# Approximate values from a learned model for known or invented materials (not calculations)

film of P2$_1$/m V$_2$O$_5$(001) on R$\bar{3}$m Sb$_2$Te$_3$(0001) by ML-r2SCAN+rVV10 (remark: this method failed a lab check) → W$_{sep}$ 0.32 J m⁻²
Pnma Sr2Si(100) on P4/nmm PrOBr(001) by ML-r2SCAN+rVV10 (remark: this method failed a lab check) → W$_{sep}$ 0.28 J m⁻²